an ML model of the study of a defect (r2SCAN+rVV10, against HSE06's band edges) gives the Hᵢ defect in S1 Se1 Si1 (P2₁/c) (remark: further charges may be stable) a defect formation enthalpy at mid-gap EF under the growth conditions most favourable to the defect of 1.84 eV.
ML-HSE06 gives the Tm_{Sr} defect in Se1 Sr1 (Fm-3m) (remark: further charges may be stable; 4f levels left out) a (+1/0) charge transition level above the VBM of 3.07 eV.
ML-r2SCAN and PBEsol+U gives Co1 Hf3 Pb2 S12 Sr3 (Cmc2₁) a low-frequency dielectric constant of 29.5.
ML-r2SCAN gives F1 Ga1 O4 Se1 (C2/c) an average electron effective mass of 0.48 mₑ.
ML-r2SCAN gives the V_{N}× defect in Al1 Be2 N4 P1 (I-4) (N-rich) an E_f of 5.27 eV.
ML-r2SCAN gives C1 Ga2 Na1 Ru2 (P4/mmm) a predicted band gap of 0.00 eV.
ML-r2SCAN predicts that the Ni₃In/SiO₂ interface (remark: a learned potential made the glass; this method failed a lab check) has a Φm,eff of 4.18 eV.
ML-r2SCAN+rVV10 with HSE06 band edges predicts that the Na₂S(111)/CsH(111) heterojunction has a ΔEv (Na₂S relative to CsH) of -0.28 eV.
ML-r2SCAN with HSE06 band edges predicts that Ta5Si3 on ZnTe(001) (remark: this method failed a lab check) has a φBn of 1.35 eV.
ML-r2SCAN gives a (21-30)-oriented B4 Hf1 Nb1 surface (P6/mmm) a surface energy σ of 2.92 J m-2.
ML-r2SCAN+rVV10 predicts that a (11-1)-oriented H2 K2 Po1 surface (C2/c) has an ionization potential (IP) of 4.12 eV.
ML-r2SCAN predicts that Al1 Cr1 Mn8 Ti2 (Cm) has a predicted band gap of 0.00 eV.